Output of a DFT surrogate (not simulated directly):

ML-DFT-r2SCAN run on Sr2IrPd (P21/m) finished: interband part of Im ε(ω) at a photon energy of 5 eV = 4.56